Machine-learning estimates, not calculations

{"formula": "LaPb3(111) [Pm-3m] grown on dimolybdenum carbide (101) [Pbcn]", "xc": "ML-r2SCAN+rVV10", "work of separation W_sep [J/m²]": 2.6}
{"formula": "dihafnium silicide (211) [I4/mcm] grown on cobalt(0001) [P6_3/mmc]", "xc": "ML-r2SCAN+rVV10", "work of separation W_sep [J/m²]": 4.1}
{"formula": "AgMg(110) on Ta2O5(110) (B-type pentoxide structure)", "xc": "ML-r2SCAN+rVV10", "remark": "this method failed a lab check: a work of adhesion's change between two substrates", "work of separation W_sep [J/m²]": 1.3}
{"formula": "R-3m RbDyO2(10-14) on P41212 TeO2(110)", "xc": "ML-r2SCAN+rVV10", "work of separation W_sep [J/m²]": 1.2}
{"formula": "cobalt(10-10) [P6_3/mmc] grown on Ni5Ge3(110) [C2]", "xc": "ML-r2SCAN+rVV10", "work of separation W_sep [J/m²]": 3.4}
{"formula": "La2Pd2O5(100) [P4_2/m] grown on BaPdS2(010) [Cmcm]", "xc": "ML-r2SCAN+rVV10", "work of separation W_sep [J/m²]": 1.2}
{"formula": "P63/mmc Ta2AlC(0001) on Pnma BaH2(001)", "xc": "ML-r2SCAN+rVV10", "remark": "this method failed a lab check: work of separation", "work of separation W_sep [J/m²]": 1.4}
{"formula": "ScPt3(111) [Pm-3m] grown on Ta3AlC2(0001) [P6_3/mmc]", "xc": "ML-r2SCAN+rVV10", "work of separation W_sep [J/m²]": 4.9}
{"formula": "lithium gallate (010) (β-NaFeO2 type)/CuZn(110) interface", "xc": "ML-r2SCAN+rVV10", "remark": "this method failed a lab check: a work of adhesion's change between two substrates", "work of separation W_sep [J/m²]": 1.2}
{"formula": "I4/m Zr5Te4(110) on Fm-3m Pb(100)", "xc": "ML-r2SCAN+rVV10", "work of separation W_sep [J/m²]": 0.7}
{"formula": "NbAu2(11-20) [P6/mmm] grown on strontium pyroniobate (010) [Cmc2_1]", "xc": "ML-r2SCAN+rVV10", "remark": "this method failed a lab check: work of separation", "work of separation W_sep [J/m²]": 1.3}
{"formula": "MnPd(110) [P4/mmm] grown on lanthanum dihydride (110) [Fm-3m]", "xc": "ML-r2SCAN+rVV10", "work of separation W_sep [J/m²]": 1.9}
{"formula": "tungsten disulfide (0001) [P6_3/mmc] grown on mercuric fluoride (110) [Fm-3m]", "xc": "ML-r2SCAN+rVV10", "work of separation W_sep [J/m²]": 0.4}
{"formula": "FeNi3(100) [Pm-3m] grown on TaNi3(001) [Pmmn]", "xc": "ML-r2SCAN+rVV10", "work of separation W_sep [J/m²]": 4.5}
{"formula": "magnesium stannide (111) [Fm-3m] grown on RbLuSe2(0001) [R-3m]", "xc": "ML-r2SCAN+rVV10", "work of separation W_sep [J/m²]": 0.2}
{"formula": "cobalt monogermanide (100) [C2/m] grown on iridium(111) [Fm-3m]", "xc": "ML-r2SCAN+rVV10", "work of separation W_sep [J/m²]": 3.9}
{"formula": "indium tantalate (−111) (wolframite type)/nickel(111) interface", "xc": "ML-r2SCAN+rVV10", "remark": "this method failed a lab check: a work of adhesion's change between two substrates", "work of separation W_sep [J/m²]": 1.5}
{"formula": "strontium zirconate (010) [Pnma] grown on Ba2BiSbO6(01-12) [R-3]", "xc": "ML-r2SCAN+rVV10", "work of separation W_sep [J/m²]": 1.6}
{"formula": "silver(110) [Fm-3m] grown on titanium trialuminide (112) [I4/mmm]", "xc": "ML-r2SCAN+rVV10", "work of separation W_sep [J/m²]": 2.1}
{"formula": "hafnium nitride (100) [Fm-3m] grown on magnesium germanium phosphide (110) [I-42d]", "xc": "ML-r2SCAN+rVV10", "remark": "this method failed a lab check: work of separation", "work of separation W_sep [J/m²]": 1.8}
{"formula": "Pm-3m LaPb3(111) on Fm-3m Ni(111)", "xc": "ML-r2SCAN+rVV10", "work of separation W_sep [J/m²]": 2.6}
{"formula": "thallium(10-11) [P6_3/mmc] grown on Nb2Se3(10-1) [P2_1/m]", "xc": "ML-r2SCAN+rVV10", "work of separation W_sep [J/m²]": 0.7}
{"formula": "P-1 HfZrO4(001) [baddeleyite (001)] on Pna21 CdP2(100)", "xc": "ML-r2SCAN+rVV10", "work of separation W_sep [J/m²]": 0.9}
{"formula": "NdMg2(111) [Fd-3m] grown on Ba2BiSbO6(0001) [R-3]", "xc": "ML-r2SCAN+rVV10", "remark": "this method failed a lab check: work of separation", "work of separation W_sep [J/m²]": 2.4}
{"formula": "tantalum tetratelluride (100) [P4/mcc] grown on Ti3InN(100) [Pm-3m]", "xc": "ML-r2SCAN+rVV10", "work of separation W_sep [J/m²]": 2.1}
{"formula": "tantalum nitride (11-20) [P-6m2] grown on titanium monoboride (101) [Pnma]", "xc": "ML-r2SCAN+rVV10", "work of separation W_sep [J/m²]": 3.7}
{"formula": "YGa2(0001) [P6/mmm] grown on YPt3(110) [Pm-3m]", "xc": "ML-r2SCAN+rVV10", "work of separation W_sep [J/m²]": 4.3}
{"formula": "P-3m1 Mg3Sb2(10-11) on Pnma TaVO5(100)", "xc": "ML-r2SCAN+rVV10", "work of separation W_sep [J/m²]": 0.7}
{"formula": "zirconium(10-10) [P6_3/mmc] grown on TaNi2(001) [I4/mmm]", "xc": "ML-r2SCAN+rVV10", "work of separation W_sep [J/m²]": 4.4}
{"formula": "diiron boride (101) [I4/mcm] grown on cobalt(10-10) [P6_3/mmc]", "xc": "ML-r2SCAN+rVV10", "work of separation W_sep [J/m²]": 4.7}
{"formula": "I4/mmm VNi3(101) on C2/m TaAs2(20-1)", "xc": "ML-r2SCAN+rVV10", "work of separation W_sep [J/m²]": 3.7}
{"formula": "Mo-terminated trimolybdenum silicide (110) (A15 type)/gold(001) interface", "xc": "ML-r2SCAN+rVV10", "remark": "this method has passed no lab check, and failed one on pairs that react", "work of separation W_sep [J/m²]": 3.5}